LiNi₃P₄ (Pmmm) by ML-DFT (r2SCAN) → modulus of elasticity in shear 52 GPa
Tl₂HgTe₄ (I4̄) by ML-r2SCAN+rVV10 → average lattice thermal conductivity κL at room temperature without isotope scattering (Boltzmann transport equation, r2SCAN) 0.88 W/m-K
V₃Ca₂O₈ (P6₃mc), temperature: 300 K by ML-r2SCAN+U → isotopically pure lattice thermal conductivity 3.3 W/m-K
SrRbBr₂Cl (Cmcm) by ML-HSE06+D3 → predicted bandgap energy 5.69 eV